Crystal; Space group; Functional; Energy of the lowest plasmon mode [eV]
PtZnSn; Pnma; ML-r²SCAN; 14
ZrCoFe2; No. 216; ML-r²SCAN; 14
Ru2LaScSi2; No. 99; ML-r²SCAN; 15
MnMg3Sc2; No. 123; ML-r²SCAN; 12
BaIn2Al2; I4/mmm; ML-r²SCAN; 11
Mn5Pt3La2; No. 72; ML-r²SCAN; 12
Ag2Mg9Ba; No. 166; ML-r²SCAN; 10
PtGaMg3; No. 12; ML-r²SCAN; 13
CaRhZn2; P4/mmm; ML-r²SCAN; 12
Ba4Mg3Cu; P4/mmm; ML-r²SCAN; 8
GaPtHfY; No. 38; ML-r²SCAN; 14
CuInAg6Ba2; No. 12; ML-r²SCAN; 8
La3Ni2Ga3; No. 63; ML-r²SCAN; 13
AlCu3Ca2; No. 194; ML-r²SCAN; 12
TiTa4Si3; No. 140; ML-r²SCAN; 21
Cu4Co10Th31Y2La; No. 71; ML-r²SCAN; 14
Ga3CrAl3B2; No. 36; ML-r²SCAN; 18
Au5Cu2Hf; No. 71; ML-r²SCAN; 11
Nb4InHfN2; P-6m2; ML-r²SCAN; 16
GeAs3S6; No. 146; ML-r²SCAN; 15
Sn2CuRh4La; No. 123; ML-r²SCAN; 13
Au14Pd13NiTa2; No. 44; ML-r²SCAN; 21
MnCu6Al; Fm-3m; ML-r²SCAN; 13
AlLa2Si2; No. 12; ML-r²SCAN; 13
La14CuZn; P63/mmc; ML-r²SCAN; 10
Pt3In8Mg; Pm-3m; ML-r²SCAN; 12
Mn4Hf3Ge2; No. 20; ML-r²SCAN; 18
In4AgIrY2; No. 38; ML-r²SCAN; 13
Co6Ir; No. 139; ML-r²SCAN; 19
SrAuRuAl2; P4/nmm; ML-r²SCAN; 13
Hf2Mg9Ti3Ni4; P3; ML-r²SCAN; 14
Y2TaPt4Ge3; P-4m2; ML-r²SCAN; 16